Neural-network predictions for materials that may not exist (not simulated directly).

TiC–Ge(111) interface by ML-r²SCAN => interface energy per unit area 0.70 J m-2
Ti in P63/mmc, dilute Mo solute by ML-r²SCAN => solution energy relative to the elemental solute 0.59 eV
K2ZnCoO4 in #7 by ML-r²SCAN => shear modulus of elasticity 20.1 GPa
K2Zr(AsO4)2 in #147 by ML-r²SCAN => CBM effective mass 0.98 m_0
NaAsSe2 in #2 by ML-r²SCAN+rVV10 => estimated E_gap 1.20 eV
amorphous Sn13As23Se64 by ML-r²SCAN with HSE06's shift (remark: a learned potential made the glass; this method failed a lab check) => estimated Tauc-plot optical bandgap 1.34 eV
Ga3AsSe3 in #8, (Ga_Se + Se_Ga) defect complex, charge: 0 by ML-r²SCAN => E_f (close antisite pair) 3.11 eV
CuFe2HfC2O4F12 in #15 by ML-r²SCAN+rVV10 => formation energy -2.50 eV/atom
InGaAs (In content 81.25%)/In0.5Al0.5As0.6875Sb0.3125 grown on In0.1875Ga0.8125Sb(110) by ML-HSE06+SOC (remark: this method failed a lab check) => conduction-band offset (second layer minus the first layer) 0.71 eV
LaWO5 in #55 by ML-r²SCAN, quasi-harmonic to first order => r2SCAN-calculated average linear thermal expansivity at T = 300 K 5.9 ppm/°C
Sr2MnMoO6 in #14, 300 K by ML-r²SCAN+U => isotopically pure κph 2.47 W m-1 K-1
Be7Hg3Te12 in #53, beryllium vacancy hopping, ion charge: 2, path: the easiest by ML-r²SCAN+rVV10 on a learned potential's paths => E_mig 1.33 eV